Surrogate-model predictions

Within estimated r2SCAN+rVV10, HfS3(001) on top of HfSe3(10-1) is found to have a W_sep of 0.32 J/m².
hexagonal C(0001) on top of Mo(100) was studied in estimated r2SCAN+rVV10, where its W_sep equals 1.91 J/m².
Within estimated r2SCAN+rVV10, TiB(210) on top of ilmenite-type CaSnO3(0001) (remark: this method failed a lab check: work of separation) is found to have a W_sep of 0.92 J/m².
Within estimated r2SCAN+rVV10, P-421m BaS3(101) on Cmcm InPO4(010) is found to have a W_sep of 0.88 J/m².
HoTl(111) on top of PtTe(0001) was studied in estimated r2SCAN+rVV10, where its W_sep equals 1.8 J/m².
NbRu(111) on top of Zr2Si(101) was studied in estimated r2SCAN+rVV10, where its W_sep equals 4.28 J/m².
RbTbS2(10-14) on top of Mg3Sb2(10-11) was studied in estimated r2SCAN+rVV10, where its W_sep equals 0.7 J/m².
Within estimated r2SCAN+rVV10, Pm-3m SrTl(110) on P42/mnm V8N(110) is found to have a W_sep of 2.19 J/m².